ML-DFT (r2SCAN) predicts that the (100) surface plane of Al3Fe3Ir10Sn4 (#25) has a work function of 4.81 eV. ML-DFT (r2SCAN) gives the (10-1) surface plane of Mn2OZr6 (#12) a work function of 3.51 eV. ML-DFT (r2SCAN) predicts that the (001) surface plane of Mo2O7W (#2) has a work function of 5.11 eV. ML-DFT (r2SCAN) predicts that the (11-23) surface of Mn4CrSe8 (R-3m) has a work function of 5.19 eV.